Estimates, from a fitted model

# ML-estimated electron work function [eV]; ML-estimated polycrystalline Young's modulus [GPa]; ML-estimated enthalpy of formation [eV/atom]; ML-estimated average atomic volume [Å³/atom]
Ta2GeS6 = 5.6, 67, -0.9, 20.7
Sr0.84Cu0.16TiO3 = 4.3, 220, -3.3, 11.80
FeMg = 3.6, 101, 0.06, 16.09
CeAl6 = 3.7, 120, -0.31, 19.77
P0.99Te0.01 = 4.4, 47.5, -0.02, 20.9
Mn2CrMg2O9 = 6.1, 137, -2.2, 11.43
AgBi0.2Sb0.8Te2 = 4.9, 53, -0.14, 28.6
Ba0.2Y0.8As6 = 4.4, 67, -0.43, 23.4